## As3OF11 (space group Pc)
ML-r2SCAN+U+rVV10 shifted to the HSE06 gap results
long-wavelength limit of the optical refractive index n∞: 1.506